{"compound": "Ba2O8Sn3", "space_group": "C2/m", "system": "point defect N_O", "method": "ML-hybrid DFT (HSE06)", "remark": "further charges may be stable", "transition level above valence band (0/-1) [eV]": 1.93}
{"compound": "Ag2BGaTe4", "space_group": "I-4", "system": "point defect V_Te", "method": "ML-DD-RSH-CAM", "remark": "further charges may be stable", "transition level above valence band (0/-1) [eV]": 0.96}
{"compound": "BeTe4Zn3", "space_group": "I-42m", "system": "point defect Li_Be", "method": "ML-r²SCAN+rVV10 with HSE06 band edges", "remark": "further charges may be stable", "transition level above valence band (0/-1) [eV]": 0.06}
{"compound": "LuTaO4 (lutetium tantalate)", "space_group": "P2/c", "system": "point defect Ta_i", "method": "ML-hybrid DFT (HSE06)", "remark": "further charges may be stable", "transition level above valence band (0/-1) [eV]": 4.74}